SnN2Ag4F2 [C2/m], temp. 300 K by ML-r2SCAN+rVV10 => Γ_4ph as a percentage of Γ_total for heat-carrying phonons 22.8